Surrogate-model predictions

{"compound": "P2/c ScNbO4 (110)/P4/nmm PrOCl (001)", "method": "estimated r2SCAN+rVV10", "work of separation per unit area [J/m^2]": 0.42}
{"compound": "P6_3/mmc Ti2GaC (0001)/P6_3/mmc Ti2GaN (0001)", "method": "estimated r2SCAN+rVV10", "work of separation per unit area [J/m^2]": 5.04}
{"compound": "Cmcm BaPd (010)/Pm-3m CsCl (110)", "method": "estimated r2SCAN+rVV10", "remark": "this method failed a lab check: work of separation", "work of separation per unit area [J/m^2]": 0.3}
{"compound": "I4/mcm Mo5Ge3 (110)/P-3m1 Ba3MgNb2O9 (11-20)", "method": "estimated r2SCAN+rVV10", "remark": "this method failed a lab check: work of separation", "work of separation per unit area [J/m^2]": 1.31}
{"compound": "I4/mmm MoSi2(001) on Pmmn Cu3Al(001)", "method": "estimated r2SCAN+rVV10", "work of separation per unit area [J/m^2]": 2.91}
{"compound": "P-3m1 Ni2In3 (01-11)/P6_3/mmc Pm (0001)", "method": "estimated r2SCAN+rVV10", "work of separation per unit area [J/m^2]": 2.45}
{"compound": "R-3m CuAlO2 (11-20)/P-3m1 Nd2O3 (0001)", "method": "estimated r2SCAN+rVV10", "work of separation per unit area [J/m^2]": 1.49}
{"compound": "P4_2/nmc Nb4O5 (100)/Pm-3m Ti3InN (110)", "method": "estimated r2SCAN+rVV10", "work of separation per unit area [J/m^2]": 3.74}